Machine-learning estimates, not calculations

anatase (TiO2), Ti–Ta complex (Ti_O–Ta_Ti) | surrogate DFT-HSE06 (remark: shallow levels aren't counted) | transition level ε(7+/5+) measured from the VBM: 2.2 eV
Si, Sn–Pd complex (Sn_Si–Pd_Si) | ML-predicted DFT-HSE06 (remark: shallow levels aren't counted) | transition level ε(2+/+) measured from the VBM: 0.05 eV
2H-MoS2, N–In complex (N_S–In_Mo) | estimated DFT-HSE06 (remark: shallow levels aren't counted) | transition level ε(-/2-) measured from the VBM: 0.6 eV
sinoite (Si2N2O), Si–S complex (Si_i–S_O) | ML-estimated DFT-HSE06 (remark: shallow levels aren't counted) | transition level ε(2+/+) measured from the VBM: 3.03 eV